# Estimates from a network trained on simulations for real and hypothetical materials (not first-principles results)

## Ba2PdIrO6 (C2/m)
ML-HSE06 results
predicted smallest direct gap: 1.7 eV

## trigonal Mg4B6O13 (P3, trigonal)
ML-HSE06 results
predicted smallest direct gap: 7.8 eV

## tetragonal Hg5Ga2Se8 (P-4, tetragonal)
ML-HSE06 results
predicted smallest direct gap: 0.9 eV

## Ca6BeNi2O9 (P-1)
ML-r²SCAN results
predicted smallest direct gap: 2.5 eV